According to ML-r2SCAN+U and PBEsol+U, Sr6La2Co4Te15 (space group P2/c) has an electronic permittivity of 12.9.
According to ML-HSE06, orthorhombic Cu₇Hg₃Bi₇PbS₁₈ (space group Pnma) has an electronic permittivity of 10.5.
At the ML-r²SCAN level, tetragonal ordered Sc₀.₅Al₀.₅N (space group P4₁2₁2) shows an electronic permittivity of 5.31.
At the ML-HSE06 level, Be3GeTeP2Se (space group P2221) shows an electronic permittivity of 7.72.
According to ML-HSE06, tetragonal Si₁₅C₁₃O₄ (space group I-4m2) has an electronic permittivity of 5.34.
According to ML-HSE06, orthorhombic bismuth tellurochloride (BiTeCl) (space group Pnma) has an electronic permittivity of 9.0.
At the ML-HSE06 level, triclinic PbBi₆O₄(AsO₄)₄ (space group P-1) shows an electronic permittivity of 4.42.
According to ML-PBE0, tetragonal K₂ErFeO₄ (space group I-4) has an electronic permittivity of 3.08.
At the ML-HSE06 level, tetragonal LaY₃Ti₄Se₄O₁₀ (space group I4/mmm) shows an electronic permittivity of 6.48.
According to ML-r2SCAN and r2SCAN+rVV10, triclinic AuC₂N₂H₄Se (space group P-1) has an electronic permittivity of 4.02.
According to ML-HSE06, MgBe7S8 (space group F-43m) has an electronic permittivity of 4.71.
At the ML-HSEsol level, AgInSn2Se6 (space group Cc) shows an electronic permittivity of 6.55.
At the ML-r²SCAN level, monoclinic TlAgSb₂Se₂S₂ (space group P2₁) shows an electronic permittivity of 10.5.
According to ML-r²SCAN, cubic lithium orthotantalate (Li₃TaO₄) (space group I-43m) has an electronic permittivity by r2SCAN of 3.56.
According to ML-HSE06, K4Li3Mn4AgI16 (space group P-1) has an electronic permittivity of 3.57.
At the ML-HSE06 level, triclinic Na₂Cu(SeO₄)₂·2H₂O (space group P-1) shows an electronic permittivity of 2.64.